crystal	symmetry	method	remark	minimum lattice contribution to the thermal conductivity [W/(m K)]
Bi4S3	R-3m	ML-r2SCAN+rVV10	probably metallic, and in good metals electrons carry most of the heat	0.34
Sr2SeF2	P-3m1	ML-r2SCAN meta-GGA	-	0.72
Zr4B2P	Cmcm	ML-r2SCAN meta-GGA	probably metallic, and in good metals electrons carry most of the heat	1.3
WTe3O12	Pcca	ML-r2SCAN meta-GGA	-	1.4
Be3As4O13	P1	ML-r2SCAN meta-GGA	-	1.3
PtSr8N4	R-3m	ML-r2SCAN+rVV10	probably metallic, and in good metals electrons carry most of the heat	0.48
In7AgTe3As9	Cmcm	ML-r2SCAN meta-GGA	probably metallic, and in good metals electrons carry most of the heat	0.46
Sc6SiP2O3	C2/m	ML-r2SCAN meta-GGA	probably metallic, and in good metals electrons carry most of the heat	1.4
Rh5NbCa4	P4/mmm	ML-r2SCAN meta-GGA	probably metallic, and in good metals electrons carry most of the heat	0.71
Zn2NiAc	Pnma	ML-r2SCAN meta-GGA	probably metallic, and in good metals electrons carry most of the heat	0.54
Rh2Ni	Pm	ML-r2SCAN meta-GGA	probably metallic, and in good metals electrons carry most of the heat	1.2
Cu2GaAl3ZrBa2	R-3m	ML-r2SCAN meta-GGA	probably metallic, and in good metals electrons carry most of the heat	0.58
Sn5O4S	I4/mmm	ML-r2SCAN+rVV10	-	0.64
Sr2Sb2O7	Cmcm	ML-r2SCAN meta-GGA	-	1.3
In6Se3Zn2	R-3m	ML-r2SCAN+rVV10	probably metallic, and in good metals electrons carry most of the heat	0.41
GaMo2TaB4	Pmmm	ML-r2SCAN meta-GGA	probably metallic, and in good metals electrons carry most of the heat	1.8